Estimates for ideal, clean interfaces

Task: estimate the ML-predicted r2SCAN+rVV10 result for Au (110) on a CaCN₂ (112̄0) substrate (remark: this method failed a lab check: work of separation).
Answer: work of separation 0.84 J m⁻²

Task: estimate the ML-predicted r2SCAN+rVV10 result for Re (0001) on a TiW (100) [bcc (100)] substrate.
Answer: work of separation 4.85 J m⁻²

Task: estimate the ML-predicted r2SCAN+rVV10 result for Mg (0001) on top of SiO₂ (110) (rutile structure) (remark: this method failed a lab check: a work of adhesion's change between two substrates).
Answer: work of separation 1 J m⁻²

Task: estimate the ML-predicted r2SCAN+rVV10 result for Nb₃Sn (100) on a Cu₂ZnSnS₄ (001) substrate (remark: this method failed a lab check: work of separation).
Answer: work of separation 2.88 J m⁻²

Q: What does ML-predicted r2SCAN+rVV10 give for ZnSe₂ (110) on a HgCdTe₂ (100) [zincblende (110)] substrate?
A: The work of separation is 0.79 J m⁻².

Task: estimate the ML-predicted r2SCAN+rVV10 result for ZrRh₃ (111) on a trigonal GeO₂ (101̄0) substrate (remark: this method failed a lab check: work of separation).
Answer: work of separation 3.51 J m⁻²

Task: estimate the ML-predicted r2SCAN+rVV10 result for TbHg (111) on a FePt (001) substrate.
Answer: work of separation 3.59 J m⁻²

Q: What does ML-predicted r2SCAN+rVV10 give for NbRh₃ (110) on an IrF₃ (011̄2) substrate (remark: this method failed a lab check: work of separation)?
A: The work of separation is 2.38 J m⁻².